ML-DFT (r2SCAN) gives Gd2BeO4 in Fddd an elastic modulus (E) of 156 GPa. ML-DFT (r2SCAN) predicts that TaNbBC in Cmcm has an elastic modulus (E) of 462 GPa. ML-DFT (r2SCAN) gives TaNbGaC in P63mc an elastic modulus (E) of 296 GPa. ML-r2SCAN+rVV10 gives Zr4Tc14P7N in P63/mmc an elastic modulus (E) of 299 GPa. ML-DFT (r2SCAN) gives Ra3CaH2S3 in P4/mmm an elastic modulus (E) of 59 GPa. ML-DFT (r2SCAN) predicts that Y2Sc4Ni3Sn6 in C2/m has an elastic modulus (E) of 115 GPa. ML-DFT (r2SCAN) predicts that Pb4HfTi3O12 in I4mm has an elastic modulus (E) of 114 GPa. ML-DFT (r2SCAN) predicts that RbLiSeO4 in P63 has an elastic modulus (E) of 40 GPa. ML-DFT (r2SCAN) predicts that AuSiCN in P3m1 has an elastic modulus (E) of 233 GPa. ML-r2SCAN+rVV10 predicts that Y3InSe2 in Immm has an elastic modulus (E) of 103 GPa. ML-r2SCAN+rVV10 gives Cu16SiSn3Ge4 in P-1 an elastic modulus (E) of 118 GPa. ML-r2SCAN+rVV10 gives Ba18Ga3Te8Se12O in Pmmm an elastic modulus (E) of 52 GPa. ML-r2SCAN+rVV10 predicts that ZnAlNOCl6 in Ima2 has an elastic modulus (E) of 18 GPa. ML-DFT (r2SCAN) predicts that Mg12GaNi4N3O15 in R-3 has an elastic modulus (E) of 291 GPa. ML-r2SCAN+rVV10 predicts that SrTiN2 in P2/c has an elastic modulus (E) of 112 GPa. ML-r2SCAN+rVV10 predicts that Ga8SnC7 in Pmc21 has an elastic modulus (E) of 252 GPa. ML-r2SCAN+U predicts that Sc2Al3In4Fe3O18 in P-1 has an elastic modulus (E) of 218 GPa. ML-DFT (r2SCAN) gives CrNiMo3Ru12PtW in Amm2 an elastic modulus (E) of 407 GPa. ML-DFT (r2SCAN) predicts that Ni3Pt13 in Amm2 has an elastic modulus (E) of 207 GPa. ML-r2SCAN+U gives Fe3As2O9 in P21 an elastic modulus (E) of 105 GPa. ML-DFT (r2SCAN) predicts that In6WO12 in R3 has an elastic modulus (E) of 174 GPa. ML-DFT (r2SCAN) gives LaFe2AsC in Cmcm an elastic modulus (E) of 173 GPa. ML-DFT (r2SCAN) gives Cr6Ni16As7 in Fm-3m an elastic modulus (E) of 193 GPa. ML-DFT (r2SCAN) predicts that MgZnH12O8 in I-4c2 has an elastic modulus (E) of 33 GPa.